Estimates, from a fitted model

Columns: ML-estimated fundamental band gap [eV]; ML-estimated static dielectric constant
GaAs₀.₉₈N₀.₀₂ | 1.3 13.1
Cd₀.₂₄Mn₀.₇₆Te | 2.0 10.6
Cs2AgBiBr2.09I3.91 | 2.0 12.5
ordered InAs₀.₇₅P₀.₂₅ | 0.59 14.6
CdPb3S2Cl4 | 2.6 31.9
Cd3 Nd1 P3 | 0.8 21.0
Cs2SnCl5.19Br0.81 | 4.1 6.5
CsSn0.93Ge0.07Br3 (space group Pm-3m) | 1.8 30.4
Ce2 Cs1 Fe1 S4 | 1.5 14.3
Be4 Cd1 Te5 | 2.7 8.8
GeIn₃.₆₈Ga₀.₃₂Te₇ | 0.9 19.3
K₀.₄Rb₀.₆TlCl₄ | 3.4 7.1
Rb₂Sn₀.₉₂Ge₀.₀₈Cl₆ | 4.3 6.5
Nd2EuSe4 (space group I-43d) | 1.4 18.0
Bi₁.₂₈Yb₀.₇₂O₃ | 3.0 23.1
KMgV2H5O9 | 3.2 6.9